compound & symmetry & method & result \\
\hline
CoGe2Cu6 & Fmmm & ML-r2SCAN & plasma energy 4.92 eV \\
Pd3RuSn2 & R32, no. 155 & ML-r2SCAN & plasma energy 3.04 eV \\
FeCu3Al2 & P4/mmm & ML-r2SCAN & plasma energy 5.66 eV \\
Ir2SnZr & P63/mmc, no. 194 & ML-r2SCAN & plasma energy 4.27 eV \\
Fe3GaSn2 & P6/mmm, no. 191 & ML-r2SCAN & plasma energy 2.48 eV \\
GeOsTaTc & P63, no. 173 & ML-r2SCAN & plasma energy 2.17 eV \\
Ta2Sc3Ge & R-3m & ML-r2SCAN & plasma energy 2.98 eV \\
Ta6PtSb & Pm-3 & ML-r2SCAN & plasma energy 2.94 eV \\
Ba7Ir3 & P63mc, no. 186 & ML-r2SCAN & r2SCAN plasma frequency 1.59 eV \\
AuNi2Y3 & P4/mmm, no. 123 & ML-r2SCAN & plasma energy 5.42 eV \\
BaSiZn11 & C2/m, no. 12 & ML-r2SCAN & plasma energy 5.07 eV \\
Au4Ca2MgP3 & P-3, no. 147 & ML-r2SCAN & plasma energy 2.85 eV \\
CaMgPdZn2 & Imm2, no. 44 & ML-r2SCAN & plasma energy 6.11 eV \\
Al2La3Y & Pmc21, no. 26 & ML-r2SCAN & plasma energy 1.99 eV \\
GaV2Pt9 & P4/mmm & ML-r2SCAN & plasma energy 3.34 eV \\
CrGeTe3 & Cmc21, no. 36 & ML-r2SCAN+rVV10 & plasma energy 1.83 eV \\
As4Ni2Sr3 & C2/m, no. 12 & ML-r2SCAN & plasma energy 2.47 eV \\
Ag2In3PtScY2 & P-62m, no. 189 & ML-r2SCAN & plasma energy 3.38 eV \\
MoRu4Si3 & P4/mmm, no. 123 & ML-r2SCAN & plasma energy 4.77 eV \\
NiPt2Y & P63/mmc, no. 194 & ML-r2SCAN & plasma energy 3.32 eV \\
Al2In6PdSn6Sr & I4/mmm, no. 139 & ML-r2SCAN & plasma energy 4.73 eV \\
Mg3Zr3Ga6O8 & C2/m & ML-r2SCAN & plasma energy 3.58 eV \\
Ba2SrNi8P6Rh4 & P-6c2 & ML-r2SCAN & plasma energy 2.79 eV \\
Al3DyFe6Ni5Zn & Cmmm, no. 65 & ML-r2SCAN & plasma energy 3.72 eV \\
Ba2Sb & I4/mmm, no. 139 & ML-r2SCAN & plasma energy 1.71 eV \\
Al2GaLaPt & I4mm, no. 107 & ML-r2SCAN & plasma energy 4.74 eV \\
Sc2CdTe4 & Fd-3m & ML-r2SCAN+rVV10 & plasma energy 0.66 eV \\
Rh3Zn2Ga & P-3m1 & ML-r2SCAN & plasma energy 6.15 eV \\
IrPd3Sb2 & C2/m & ML-r2SCAN & plasma energy 3.31 eV \\
Al2HfSc & Amm2, no. 38 & ML-r2SCAN & plasma energy 3.93 eV \\
CaAgZn11 & C2/m & ML-r2SCAN & plasma energy 6.10 eV \\
GaRh2Sc & P4/mmm, no. 123 & ML-r2SCAN & plasma energy 2.86 eV \\